Provenance: each value below was estimated by a machine-learned model emulating the named method, and none was calculated or measured. Some random noise has been added.

The segregation energy per dopant atom that ML-r2SCAN meta-GGA assigns to the zinc-on-Si substitution at the NbGe$_{2}$ (CrSi2 type)/Si(110) interface (remark: an idealized interface) is -1.9 eV.
Result for the Ni$_{5}$Ga$_{3}$/Si(100) heterointerface hosting gallium substituting for Si (remark: an idealized interface), ML-r2SCAN meta-GGA level, bulk-to-interface transfer energy (dopant energy at the best interface site minus that in the semiconductor): about -0.49 eV.
ML-r2SCAN meta-GGA puts the interfacial segregation energy (energy at the preferred interface site, taking the semiconductor interior as zero) for an interface between IrO$_{2}$ and Si(111) containing an extra copper atom between lattice sites (remark: an idealized interface) at about -1.4 eV.
Within ML-r2SCAN meta-GGA, the interfacial dopant segregation energy for substitutional germanium on the Si site at the interface of WSi$_{2}$ (MoSi2 type) on Si(100) (remark: an idealized interface) comes to 0.1 eV.
Here the best-site segregation energy for a single carbon interstitial at the RhSi (FeSi type)/Ge(110) interface (remark: an idealized interface) is given by ML-r2SCAN meta-GGA as -1.7 eV.
At the ML-r2SCAN meta-GGA level, the segregation energy per atom (most stable interface position minus a position inside the semiconductor) for the O_i defect placed at the Pt$_{3}$Si-on-Ge(100) interface (remark: an idealized interface) is -1.3 eV.
Applied to interstitial zirconium where Be$_{5}$Au (relaxed from COD 1510596) meets Si(100) (remark: an idealized interface), ML-r2SCAN meta-GGA gives the interfacial segregation energy as about -1.58 eV.
